Neural-network predictions for materials that may not exist (not first-principles results)

| Formula | Symmetry | Case | Method | Remark | Result |
|---|---|---|---|---|---|
| crystalline CuNbN2/amorphous ZrO2 interface | - | - | ML-r2SCAN | a learned potential made the glass | rigid work of separation 1.84 J/m2 |
| ZrW3Se2S6 | No. 180 | - | ML-r2SCAN+rVV10 | - | effective mass of a hole (m*h) 0.76 m_e |
| gallium chloride(010) slab | No. 12 | - | ML-r2SCAN+rVV10 | - | surface energy γ 0.15 J/m2 |
| GaTaIr2 | No. 41 | - | ML-HSE06 | - | estimated Eg 0.00 eV |
| magnesium metaniobate | No. 62 | temperature: 300 | ML-r2SCAN | - | κL (avg., isotopically pure, 300 K, r2SCAN-BTE) 4.6 W/mK |
| InLa3O6(111) slab | No. 206 | - | ML-r2SCAN | - | ionisation energy 5.13 eV |
| Na2ZrTe2S2 | I-4 | - | ML-r2SCAN | - | static k value 19.0 |
| Rb2Si4O9 | No. 176 | - | ML-r2SCAN | - | me* 0.48 m_e |
| GaAsSe | No. 55 | interstitial Cl atom | an ML model of the study of a defect (r2SCAN+rVV10, against HSE06's band edges) | further charges may be stable | formation energy of the defect with the Fermi level at mid-gap, under growth conditions that favour it 1.81 eV |
| melt-quenched amorphous 58.2SiO2–27Na2O–14.9B2O3 (mol%) | - | - | ML-r2SCAN | a learned potential made the glass | εs 5.36 |
| CaTiGeO5 | C2/c | Ti on Ca's site | ML-r2SCAN with HSE06 band edges | further charges may be stable | (0/1+) defect level above the top of the valence band 4.34 eV |
| Ti2YGe6 | No. 65 | - | ML-PBEsol | - | electrical resistivity at 300 K 29.3 μΩ-cm |
| Ag3YOBr3Cl | No. 129 | - | ML-r2SCAN | - | ΔHf -1.33 eV per atom |
| PbCa3H2(100) slab | No. 63 | - | ML-r2SCAN+rVV10 | - | ionisation energy 2.61 eV |
| InPS4 (100) with a K2SiF6 (111) overlayer | - | - | ML-r2SCAN+rVV10 | this method failed a lab check | interface separation energy 0.12 J/m2 |
| Cu6Ba2P5 | No. 139 | - | ML-r2SCAN | - | electrical resistivity at 300 K 43.8 μΩ-cm |
| Ga4Au2Mg2La3 | No. 71 | - | ML-r2SCAN | - | shear modulus G 34.6 GPa |
| BeTe (110) with a KF (100) overlayer | - | - | ML-r2SCAN+rVV10 | this method failed a lab check | interface separation energy 0.14 J/m2 |
| ScGa/In2AsP (001) | - | - | ML-r2SCAN with HSE06 band edges | this method failed a lab check | electron injection barrier -0.23 eV |
| TaN-terminated Ta2N (11−21) (ε-Fe2N type)/AgMg (110) interface | - | - | ML-r2SCAN+rVV10 | this method failed a lab check | work of interfacial separation per unit area 2.46 J/m2 |
| Ga0.875In0.125As/GaSb0.1875As0.8125 heterostructure on a (110) Ge substrate | - | - | ML-HSE06 + SOC | this method failed a lab check | conduction band step from the first layer to the second layer 0.14 eV |
| Pt3Si | No. 221 | interchange of one Si atom and one Pt atom, charge: 0 | ML-r2SCAN | - | site-exchange energy for two neighboring atoms 1.96 eV |
| ZnCa2Sb | No. 38 | - | ML-r2SCAN+rVV10 | - | bulk elastic modulus 43.0 GPa |
| AlCd(110) slab | No. 129 | - | ML-r2SCAN | - | workfunction 4.08 eV |